A fitted model's guesses for real and hypothetical materials (not calculations)

Sc₄Mn₄CoCuNi₆ (P4/mmm, #123)
functional: ML-r2SCAN
ωp,min: 3.83 eV

Eu2CoSi2O7 (P-421m)
functional: ML-r2SCAN
ωp,min: 0.33 eV

Li₂Mg₁₂TaMn₆Al₄ (P4/mmm, #123)
functional: ML-r2SCAN
ωp,min: 2.31 eV

Mg₂IrGa₃ (P6₃/mmc, #194)
functional: ML-r2SCAN
ωp,min: 4.57 eV

TcSn₂ (C2/m, #12)
functional: ML-r2SCAN
ωp,min: 1.69 eV

Sr₂Ag₁₂Al₅ (R3̄m, #166)
functional: ML-r2SCAN
ωp,min: 3.71 eV

MgZnSe (Cmmm, #65)
functional: ML-r2SCAN+rVV10
ωp,min: 1.32 eV

Pt₈Bi (I4/mmm, #139)
functional: ML-r2SCAN
ωp,min: 4.62 eV

Y₃FeGe₇ (Amm2, #38)
functional: ML-r2SCAN
ωp,min: 1.81 eV

Ba₂Y₂Sc₆In₄O₃ (I4mm, #107)
functional: ML-r2SCAN
ωp,min: 0.80 eV

Sc2HfCdN (P4/mmm)
functional: ML-r2SCAN
ωp,min: 2.90 eV

La₁₂Hf₄Zr₃Se₇S₆ (I4̄m2, #119)
functional: ML-r2SCAN+rVV10
ωp,min: 1.21 eV

Eu₂Fe₈Si₄Os₃ (Pmm2, #25)
functional: ML-r2SCAN
ωp,min: 1.36 eV

V₂Ag₉Zn (P4/mmm, #123)
functional: ML-r2SCAN
ωp,min: 2.96 eV

Al₇In₂Fe₃CuIr₃ (R3m, #160)
functional: ML-r2SCAN
ωp,min: 1.93 eV

Sr3TaSnRh4Au (P4mm)
functional: ML-r2SCAN
ωp,min: 1.45 eV

CaHf3Se6 (R-3)
functional: ML-r2SCAN
ωp,min: 0.81 eV

Rh₃Se₂ (R32, #155)
functional: ML-r2SCAN
ωp,min: 2.84 eV

SmPd₂Al₃ (P6/mmm, #191)
functional: ML-r2SCAN
ωp,min: 5.07 eV

Fe3Sn2 (R-3m)
functional: ML-r2SCAN
ωp,min: 3.63 eV

Sc₆BiAs₂Te₃ (C2/m, #12)
functional: ML-r2SCAN
ωp,min: 1.94 eV

Mg₂Sc₃Bi₂ (C2/m, #12)
functional: ML-r2SCAN+rVV10
ωp,min: 1.36 eV

LaRu₂Ge₂Pt (P4/mmm, #123)
functional: ML-r2SCAN
ωp,min: 3.45 eV

Y₄RhSb (C2/c, #15)
functional: ML-r2SCAN
ωp,min: 1.47 eV